| Formula | Symmetry | Theory | Remark | Result |
|---|---|---|---|---|
| (1 0 5) Ca2BaGe4 surface | #71 | ML-r2SCAN meta-GGA | - | WF 3.02 eV |
| ZrPbSiO5 | #15 | ML-r2SCAN meta-GGA | without LO-TO splitting | highest-frequency Γ mode without LO–TO splitting 959 cm⁻¹ |
| TiO2–ZrO2–Nb2O5 glass (53 mol% TiO2, 38.9 mol% ZrO2, 8.1 mol% Nb2O5) | - | ML-r2SCAN with HSE06's shift | a learned potential made the glass; this method failed a lab check | estimated Tauc bandgap Eg 4.16 eV |
| GdKBr4 | #15 | ML-r2SCAN+rVV10 | - | electron effective mass m* 30 m_e |